YPdPtAl2 in P4/nmm, (103) surface | ML-DFT-r2SCAN | work function Φ: 4.03 eV
TlSn2S3 in P63/mmc, (10-14) surface | ML-RPBE | work function Φ: 4.34 eV
Al1 Ir1 Mg1(001) slab in Pnma | ML-DFT-r2SCAN | work function Φ: 3.63 eV
Mg3 Sn5(211) slab in P4/mmm | ML-DFT-r2SCAN | work function Φ: 3.96 eV